Rough figures, taken from calculations and perturbed at random.

[approximate r2SCAN meta-GGA] The E_seg,min for the Cu(Mo) alloy at 750 K is -0.81 eV.
[approximate r2SCAN meta-GGA] The E_seg,min for In in Pd at 550 K is about -0.21 eV.
[approximate r2SCAN meta-GGA] The E_seg,min for the W(Se) alloy at 800 K is about -2.85 eV.
The predicted E_seg,min for the Cu(Al) alloy at 850 K, using approximate r2SCAN meta-GGA, is -0.42 eV.
The E_seg,min obtained with approximate r2SCAN meta-GGA for the W(Ba) alloy at 450 K is about -3.73 eV.
Within approximate r2SCAN meta-GGA, the E_seg,min for As in Cu at 800 K comes to about -0.89 eV.
In the case of Ta in W at 650 K, the E_seg,min from approximate r2SCAN meta-GGA is about -0.35 eV.
The short answer is that the approximate r2SCAN meta-GGA E_seg,min for the Ni(Tl) alloy at 500 K is about -1.12 eV.
With exchange and correlation described by approximate r2SCAN meta-GGA, the E_seg,min for the Ti(Al) alloy at 800 K is about -0.09 eV.
Based on approximate r2SCAN meta-GGA, the E_seg,min for vanadium in Ir at 850 K is estimated at about -0.02 eV.
For Ru in Rh at 550 K, the E_seg,min expected from approximate r2SCAN meta-GGA is -0.19 eV.
With approximate r2SCAN meta-GGA, the E_seg,min for the Ti(La) alloy at 900 K is -0.76 eV.
